Estimated by a model fitted to DFT

At the estimated HSE06 level, v$_{Si}$-B$_{Si}$ in β-silicon nitride shows a binding energy (positive if they attract) (B_Si(-1) + v_Si(-4) → B_Si–v_Si(-5)) of -1.72 eV.

At the ML-predicted HSE06 level, Li$_{i}$-F$_{C}$ in diamond (carbon) (remark: shallow levels aren't counted) shows a transition level above valence band (+2/+1) of 0.85 eV.

At the estimated HSE06 level, Ni$_{i}$-Mg$_{C}$ in 4H-silicon carbide shows a binding energy (positive if they attract) (Mg_C(0) + Ni_i(0) → Mg_C–Ni_i(0)) of 1.82 eV.

According to surrogate HSE06, Mn$_{Ga}$-Fe$_{Ga}$ in monoclinic gallia (remark: shallow levels aren't counted) has a transition level below conduction band (+1/0) of 2.45 eV.

According to ML-estimated r²SCAN, interstitial Pd diffusion in θ-aluminium oxide (q = +1) has a migration barrier of 0.39 eV.

At the ML-HSE06 level, As on Hf's site next to Ca on Zr's site in HfZrO4 (space group Pc) (an ordered alloy) shows a binding energy (positive if they attract) (As_Hf(+1) + Ca_Zr(-2) → As_Hf–Ca_Zr(-1)) of 0.73 eV.

At the ML-predicted HSE06 level, interstitial N diffusion in zinc-blende indium(III) phosphide (q = -1) shows a migration barrier of 1.71 eV.

According to ML-HSE06, vanadium at an interstitial site next to a W-for-Zr substitution in baddeleyite (zirconium oxide) has a binding energy (positive if they attract) (W_Zr(+1) + vanadium_i(+1) → W_Zr–vanadium_i(+2)) of 0.44 eV.

At the surrogate HSE06 level, Na$_{i}$-C$_{N}$ in 2H-aluminum nitride shows a binding energy (positive if they attract) (Fermi level at mid-gap) of 0.91 eV.

At the surrogate r²SCAN level, interstitial Pt diffusion in zircon-type ZrSiO$_{4}$ (q = +4) shows a migration barrier of 1.33 eV.

According to ML-estimated HSE06, interstitial B diffusion in α-quartz silicon dioxide (q = +1) has a migration barrier of 1.39 eV.

At the surrogate r²SCAN level, C migration by the vacancy mechanism in Ru (space group P63/mmc) (hcp, on Ru's site, paired with a vacancy of Ru) shows a migration barrier of 1.6 eV.

At the surrogate HSE06 level, Te on F's site next to a vacancy of Ca in CaF2 (space group Fm-3m) shows a binding energy (positive if they attract) (Fermi level at mid-gap) of 1.53 eV.

According to surrogate HSE06, F on O's site next to Ni on Hf's site in monoclinic HfO2 (space group P21/c) has a binding energy (positive if they attract) (F_O(+1) + Ni_Hf(-2) → F_O–Ni_Hf(-1)) of 1 eV.

At the ML-HSE06 level, Mn$_{In}$-I$_{O}$ in c-indium sesquioxide (remark: shallow levels aren't counted) shows a transition level below conduction band (+4/+3) of 2.31 eV.

At the surrogate HSE06 level, Sc$_{Ga}$-La$_{Ga}$ in wurtzite gallium(III) nitride (space group P6$_{3}$mc) (remark: shallow levels aren't counted) shows a transition level above valence band (+1/0) of 0.23 eV.